Within ML-r2SCAN, CrMn3As4 (space group P2/m) is found to have a best-axis ρλ of 16 ×10⁻¹⁶ Ω m². LaGa4Al (space group Cmcm, No. 63) was studied in ML-r2SCAN, where its best-axis ρλ equals 12 ×10⁻¹⁶ Ω m². Mg4ZnIn7 (space group P-3m1, No. 164) was studied in ML-r2SCAN, where its best-axis ρλ equals 10 ×10⁻¹⁶ Ω m². Zr2Re3Os (space group C2/c) was studied in ML-r2SCAN, where its best-axis ρλ equals 13 ×10⁻¹⁶ Ω m². Ti3La3AgIn2 (space group P-62m) was studied in ML-r2SCAN, where its best-axis ρλ equals 26 ×10⁻¹⁶ Ω m². Within ML-r2SCAN, Zr2Pd2Mn (space group P4/mbm, No. 127) is found to have a best-axis ρλ of 13 ×10⁻¹⁶ Ω m². Sc2InGe2 (space group Cmmm, No. 65) was studied in ML-r2SCAN, where its best-axis ρλ equals 16 ×10⁻¹⁶ Ω m². Within ML-r2SCAN, Pd6Zn2Al (space group P-62m, No. 189) is found to have a best-axis ρλ of 10 ×10⁻¹⁶ Ω m². Within ML-r2SCAN, Zr2MoZn (space group P4/mmm, No. 123) is found to have a best-axis ρλ of 8 ×10⁻¹⁶ Ω m². Within ML-r2SCAN, Y2Ni4AlGa3 (space group P-4m2) is found to have a best-axis ρλ of 9 ×10⁻¹⁶ Ω m². LaY2Zr2Al2Ga (space group Pma2, No. 28) was studied in ML-r2SCAN, where its best-axis ρλ equals 19 ×10⁻¹⁶ Ω m². Within ML-r2SCAN, ZrTa6Fe6 (space group P6/mmm) is found to have a best-axis ρλ of 17 ×10⁻¹⁶ Ω m². Within ML-r2SCAN, Ti4Ta2Cu3Se3 (space group C2/c, No. 15) is found to have a best-axis ρλ of 22 ×10⁻¹⁶ Ω m². Within ML-r2SCAN, Ca10Sb3Bi3 (space group P-62m, No. 189) is found to have a best-axis ρλ of 216 ×10⁻¹⁶ Ω m². Within ML-r2SCAN, YCoSi2 (space group R-3m, No. 166) is found to have a best-axis ρλ of 13 ×10⁻¹⁶ Ω m². Within ML-r2SCAN, Sr2LaHfMg2Co3 (space group Cm) is found to have a best-axis ρλ of 28 ×10⁻¹⁶ Ω m². Within ML-r2SCAN, LaNi3Ir2 (space group Cmmm, No. 65) is found to have a best-axis ρλ of 9 ×10⁻¹⁶ Ω m². La3Au7Ga4 (space group C2/m, No. 12) was studied in ML-r2SCAN, where its best-axis ρλ equals 15 ×10⁻¹⁶ Ω m². Within ML-r2SCAN, Ta2MoRh (space group P4/mmm, No. 123) is found to have a best-axis ρλ of 9 ×10⁻¹⁶ Ω m². Within ML-r2SCAN, La2PdCo3Ga4 (space group P-4m2) is found to have a best-axis ρλ of 21 ×10⁻¹⁶ Ω m². Within ML-r2SCAN, La2PtAuGa4 (space group P6_3mc, No. 186) is found to have a best-axis ρλ of 17 ×10⁻¹⁶ Ω m². IrGe2Cu (space group P4/mmm, No. 123) was studied in ML-r2SCAN, where its best-axis ρλ equals 14 ×10⁻¹⁶ Ω m². Within ML-r2SCAN, MnO2InC (space group P4/mmm, No. 123) is found to have a best-axis ρλ of 21 ×10⁻¹⁶ Ω m². Within ML-r2SCAN, Y2Ga3PdPt4Au2 (space group P6_3/mmc, No. 194) is found to have a best-axis ρλ of 13 ×10⁻¹⁶ Ω m².